Within ML-r2SCAN, Ga$_{2}$GeO$_{4}$ in Ama2 (remark: without LO-TO splitting) is found to have a highest Γ-point phonon frequency of 857 cm-1.
BTi<sub>2</sub>Zn in I-42d, no. 122 was studied in ML-r2SCAN (remark: without LO-TO splitting), where its highest Γ-point phonon frequency equals 635 cm-1.
MgCuScTaO$_{6}$ in R3 was studied in ML-r²SCAN+U (remark: without LO-TO splitting), where its highest Γ-point phonon frequency equals 783 cm-1.
MoNa$_2$O$_8$PTb in Ibca, orthorhombic was studied in ML-r2SCAN (remark: without LO-TO splitting), where its highest Γ-point phonon frequency equals 1115 cm-1.
Na$_{2}$Sn$_{3}$S$_{4}$ in C2/m was studied in ML-r²SCAN+rVV10 (remark: without LO-TO splitting), where its highest Γ-point phonon frequency equals 289 cm-1.
LaTi$_{2}$Ge$_{2}$ in I4/mmm was studied in ML-r2SCAN (remark: without LO-TO splitting), where its highest Γ-point phonon frequency equals 268 cm-1.
Within ML-r²SCAN+U, Fe$_{4}$OF$_{7}$ in C2/m (remark: without LO-TO splitting) is found to have a highest Γ-point phonon frequency of 640 cm-1.
Within ML-r2SCAN, Ca$_{3}$Ge$_{2}$Si(BO$_{3}$)$_{6}$ in P-1 (remark: without LO-TO splitting) is found to have a highest Γ-point phonon frequency of 1277 cm-1.
Sr$_{3}$ZnCuCl$_{2}$O$_{4}$ in C2 was studied in ML-r2SCAN (remark: without LO-TO splitting), where its highest Γ-point phonon frequency equals 597 cm-1.
CuCo4GaSe8 in F-43m was studied in ML-r2SCAN (remark: without LO-TO splitting), where its highest Γ-point phonon frequency equals 307 cm-1.
Within ML-r²SCAN+rVV10, Cs$_{6}$TlCr$_{2}$Cl$_{12}$ in Cmmm (remark: without LO-TO splitting) is found to have a highest Γ-point phonon frequency of 307 cm-1.
ReGe in C2/m was studied in ML-r2SCAN (remark: without LO-TO splitting), where its highest Γ-point phonon frequency equals 306 cm-1.
Sr$_{10}$Mg$_{8}$V$_{9}$P$_{3}$O$_{48}$ in I4$_{1}$22 was studied in ML-HSE06 (remark: without LO-TO splitting), where its highest Γ-point phonon frequency equals 1058 cm-1.
CaTi$_{3}$O$_{7}$ in Pnma was studied in ML-r2SCAN (remark: without LO-TO splitting), where its highest Γ-point phonon frequency equals 992 cm-1.
Within ML-r2SCAN, ThS$_{2}$ in P2$_{1}$/m (remark: without LO-TO splitting) is found to have a highest Γ-point phonon frequency of 336 cm-1.
(SF3)(BF4) in F23 was studied in ML-r2SCAN (remark: without LO-TO splitting), where its highest Γ-point phonon frequency equals 1203 cm-1.
Within ML-r²SCAN+rVV10, Te$_{3}$As$_{2}$P$_{4}$S$_{6}$ in C2 (remark: without LO-TO splitting) is found to have a highest Γ-point phonon frequency of 558 cm-1.
Within ML-r2SCAN, MnZnSn in P-3m1 (remark: without LO-TO splitting) is found to have a highest Γ-point phonon frequency of 209 cm-1.
Cs$_{3}$(SeO$_{4}$)F in I4/mcm was studied in ML-r2SCAN (remark: without LO-TO splitting), where its highest Γ-point phonon frequency equals 838 cm-1.
Ra$_{8}$Li$_{3}$In$_{9}$Rh$_{2}$O$_{25}$ in C2/m was studied in ML-HSEsol (remark: without LO-TO splitting), where its highest Γ-point phonon frequency equals 679 cm-1.
MgGe2O5 in P-1 was studied in ML-r2SCAN (remark: without LO-TO splitting), where its highest Γ-point phonon frequency equals 862 cm-1.
KGaGeS$_{4}$ in P2$_{1}$ was studied in ML-r²SCAN+rVV10 (remark: without LO-TO splitting), where its highest Γ-point phonon frequency equals 440 cm-1.
Within ML-r²SCAN+rVV10, AlGeS in R-3m (remark: without LO-TO splitting) is found to have a highest Γ-point phonon frequency of 460 cm-1.
Within ML-r2SCAN, BiCrGeO$_{5}$ in Fmm2 (remark: without LO-TO splitting) is found to have a highest Γ-point phonon frequency of 804 cm-1.
Within ML-r2SCAN, PuZnF$_{6}$ in R-3 (remark: without LO-TO splitting) is found to have a highest Γ-point phonon frequency of 554 cm-1.
Within ML-r²SCAN+rVV10, Y2Te2S in Immm (remark: without LO-TO splitting) is found to have a highest Γ-point phonon frequency of 269 cm-1.
Sr$_{8}$AlGa$_{7}$Te$_{20}$ in I-4 was studied in ML-r2SCAN (remark: without LO-TO splitting), where its highest Γ-point phonon frequency equals 276 cm-1.
Sm$_{2}$TmHf$_{3}$Si$_{3}$C$_{2}$ in R3m was studied in ML-r2SCAN (remark: without LO-TO splitting), where its highest Γ-point phonon frequency equals 586 cm-1.
Gd$_{2}$Si$_{2}$O$_{7}$ in P1 was studied in ML-r2SCAN (remark: without LO-TO splitting), where its highest Γ-point phonon frequency equals 1039 cm-1.
Within ML-r2SCAN, CaZrAs$_{2}$ in I4$_{1}$/amd (remark: without LO-TO splitting) is found to have a highest Γ-point phonon frequency of 238 cm-1.
Within ML-r2SCAN, Cr$_{2}$FeB$_{2}$ in P4/mbm (remark: without LO-TO splitting) is found to have a highest Γ-point phonon frequency of 764 cm-1.
Within ML-HSEsol, CaZrO$_{3}$ in Pm-3m (remark: without LO-TO splitting) is found to have a highest Γ-point phonon frequency of 620 cm-1.